A fitted model's guesses for possibly hypothetical materials (not calculations)

At the ML-r2SCAN meta-GGA level, GaInZnMg2As2Se2S in Cm, monoclinic shows a B0 of 59 GPa.
At the ML-r2SCAN+rVV10 level, As9Pd2Pt4 in P21, monoclinic shows a plasma frequency of 2.71 eV.
According to ML-r2SCAN+D4, V_Se^0 in ZrSr6Se8 in Fm-3m, cubic (in the selenium-rich limit) has an E_form of 4.88 eV.
At the ML-r2SCAN with HSE06's shift level, amorphous Mo53Ga43Si4 oxide (remark: a learned potential made the glass; this method failed a lab check) shows a predicted Tauc band gap of 4.15 eV.
At the ML model of a dielectric-dependent hybrid + SOC level, β-Al0.5In0.5GaO3/β-AlIn0.5Ga0.5O3 on β-Ga2O3(001) (remark: this method failed a lab check) shows a barrier height for holes going from β-Al0.5In0.5GaO3 to β-AlIn0.5Ga0.5O3 of 0.20 eV.
According to ML-r2SCAN meta-GGA, Pd2TbSi in Pnma, orthorhombic has a B0 of 136 GPa.
At the ML-r2SCAN with HSE06 band edges level, the GdB2/AlN(10-10) interface (remark: this method failed a lab check; 4f levels left out) shows an n-type Schottky barrier height of 2.57 eV.
At the ML-r2SCAN meta-GGA level, Hf3GeO8 in I-42m, tetragonal (remark: without LO-TO splitting) shows a maximum zone-center phonon frequency (no LO-TO splitting) of 771 cm-1.